Rough figures, taken from calculations and perturbed at random

approximate hybrid DFT (HSE06) gives F on O's site next to a vacancy of La in hexagonal La2O3 [P-3m1] (remark: F_O–v_La can rearrange into a lower defect) a binding energy (positive if they attract) (F_O(+1) + v_La(-3) → F_O–v_La(-2)) of 0.6 eV.

approximate hybrid DFT (HSE06) predicts that a defect pair of a S dopant on a P site and a Be dopant on an In site in In1 P1 has a binding energy (positive if they attract) (between neutral defects) of 1.57 eV.

approximate hybrid DFT (HSE06) predicts that a defect pair of H at an interstitial site and H at an interstitial site in O1 Zn1 has a binding energy (positive if they attract) (between neutral defects) of 0.02 eV.

approximate hybrid DFT (HSE06) predicts that C on O's site next to W on Hf's site in monoclinic HfO2 [P21/c] (remark: C_O–W_Hf can rearrange into a lower defect) has a binding energy (positive if they attract) (C_O(-2) + W_Hf(0) → C_O–W_Hf(-2)) of 0.71 eV.

approximate hybrid DFT (HSE06) gives a defect pair of an O dopant on a N site and a Hf dopant on an Al site in Al1 N1 a binding energy (positive if they attract) (between neutral defects) of 1.28 eV.

approximate hybrid DFT (HSE06) predicts that a defect pair of a C dopant on an O site and a Be dopant on a Ga site in monoclinic Ga$_2$O$_3$ has a binding energy (positive if they attract) (between neutral defects) of 1.32 eV.

approximate hybrid DFT (HSE06) predicts that Hf on In's site next to Mo on In's site in bixbyite In2O3 [Ia-3] has a binding energy (positive if they attract) (Hf_In(+1) + Mo_In(+1) → Hf_In–Mo_In(+2)) of -0.41 eV.

approximate hybrid DFT (HSE06) predicts that C on Si's site next to Ge on Si's site in β-Si3N4 [P63/m] has a binding energy (positive if they attract) (C_Si(0) + Ge_Si(0) → C_Si–Ge_Si(0)) of 0.28 eV.

approximate hybrid DFT (HSE06) predicts that Be on Ga's site next to Se on As's site in zinc-blende GaAs [F-43m] has a binding energy (positive if they attract) (Be_Ga(-1) + Se_As(+1) → Be_Ga–Se_As(0)) of 0.42 eV.

approximate hybrid DFT (HSE06) gives a defect pair of O at an interstitial site and a substitutional N impurity in Ge a binding energy (positive if they attract) (between neutral defects) of 0.81 eV.

approximate hybrid DFT (HSE06) gives a defect pair of a native Ga interstitial and an In dopant on a Ga site in Ga1 N1 (remark: the host may rearrange around In_Ga–Ga_i(-1)) a binding energy (positive if they attract) (In_Ga(0) + Ga_i(+1) + 2 e⁻ → In_Ga–Ga_i(-1)) of 0.16 eV.

approximate hybrid DFT (HSE06) predicts that vanadium (V, which isn't a vacancy) on Si's site next to a vacancy of C in 4H-SiC [P63mc] has a binding energy (positive if they attract) (vanadium_Si(-1) + v_C(-1) → vanadium_Si–v_C(-2)) of 2.59 eV.

approximate hybrid DFT (HSE06) gives a defect pair of a Si dopant on a Zr site and a La dopant on a Zr site in monoclinic ZrO$_2$ a binding energy (positive if they attract) (between neutral defects) of 1.18 eV.

approximate hybrid DFT (HSE06) predicts that a defect pair of a S dopant on an O site and a C dopant on an O site in low quartz (SiO$_2$) has a binding energy (positive if they attract) (C_O(0) + S_O(0) → C_O–S_O(0)) of 0.54 eV.

approximate hybrid DFT (HSE06) predicts that Li on Zn's site next to N on O's site in InGaZnO4 [P2/m] (an ordered alloy) has a binding energy (positive if they attract) (between neutral defects) of 0.92 eV.

approximate hybrid DFT (HSE06) gives a defect pair of a substitutional P impurity and a substitutional O impurity in C [Fd$\bar{3}$m] a binding energy (positive if they attract) (O_C(0) + P_C(+1) → O_C–P_C(+1)) of 1.35 eV.

approximate hybrid DFT (HSE06) predicts that a defect pair of a Zn dopant on a Sn site and a Sb dopant on a Sn site in rutile SnO$_2$ [P4$_2$/mnm] has a binding energy (positive if they attract) (Sb_Sn(+1) + Zn_Sn(-1) → Sb_Sn–Zn_Sn(0)) of 0.7 eV.

approximate hybrid DFT (HSE06) predicts that Si on Al's site next to a vacancy of Al in zinc-blende AlAs [F-43m] (remark: Si_Al–v_Al can rearrange into a lower defect; v_Al can rearrange into a lower defect) has a binding energy (positive if they attract) (Si_Al(+1) + v_Al(-3) → Si_Al–v_Al(-2)) of 1.57 eV.

approximate hybrid DFT (HSE06) gives a defect pair of a Si dopant on a Hf site and a Ga dopant on a Hf site in ordered Hf$_{0.5}$Zr$_{0.5}$O$_2$ [Pc] (an ordered alloy) (remark: the host may rearrange around Ga_Hf–Si_Hf(+2); the host may rearrange around Ga_Hf(+1)) a binding energy (positive if they attract) (Ga_Hf(+1) + Si_Hf(+1) → Ga_Hf–Si_Hf(+2)) of 0.38 eV.

approximate hybrid DFT (HSE06) predicts that Al on Si's site next to Pt on Si's site in diamond cubic Si [Fd-3m] has a binding energy (positive if they attract) (Al_Si(-1) + Pt_Si(0) → Al_Si–Pt_Si(-1)) of 0.74 eV.

approximate hybrid DFT (HSE06) predicts that a defect pair of H at an interstitial site and a Cu vacancy defect in cuprite Cu$_2$O (remark: the host may rearrange around v_Cu(0)) has a binding energy (positive if they attract) (between neutral defects) of 2.74 eV.

approximate hybrid DFT (HSE06) gives a defect pair of H at an interstitial site and a Se vacancy defect in 2H-WSe$_2$ [P6$_3$/mmc] a binding energy (positive if they attract) (v_Se(-1) + H_i(0) → v_Se–H_i(-1)) of 1.97 eV.

approximate hybrid DFT (HSE06) gives a defect pair of a F dopant on an O site and a C dopant on an O site in corundum (Al$_2$O$_3$) (remark: C_O–F_O(+5) may not be converged; the host may rearrange around C_O–F_O(+5); C_O(+4) may not be converged) a binding energy (positive if they attract) (C_O(+4) + F_O(+1) → C_O–F_O(+5)) of -1.11 eV.

approximate hybrid DFT (HSE06) predicts that Ca on La's site next to a vacancy of O in rhombohedral LaAlO3 [R-3c] has a binding energy (positive if they attract) (Ca_La(-1) + v_O(0) → Ca_La–v_O(-1)) of 0.1 eV.